Surrogate-model predictions

* Cr (110) bonded to rutile-structured IrO$_{2}$ (110): ML-predicted r²SCAN+rVV10 (remark: this method has passed no lab check, and failed one on pairs that react) work of separation 4.3 J/m²
* Pnma IrSi(010) on I4/mcm CsN3(100): ML-predicted r²SCAN+rVV10 (remark: this method failed a lab check: work of separation) work of separation 0.96 J/m²
* I4/m XeIF7(001) on Pnma Na2S5(011): ML-predicted r²SCAN+rVV10 work of separation 0.39 J/m²
* Ti$_{5}$Te$_{4}$ (110) [I4/m] on a Co (10$\bar{1}$1) [P6$_{3}$/mmc] substrate: ML-predicted r²SCAN+rVV10 work of separation 2.08 J/m²